Surrogate-model predictions for materials that may not exist (not simulated directly)

crystal & space group & theory & shear modulus G [GPa] \\
\hline
Cs$_{4}$Ga$_{3}$GeTe$_{2}$P$_{5}$ & Pmmm, #47 & ML-r2SCAN+rVV10 & 14 \\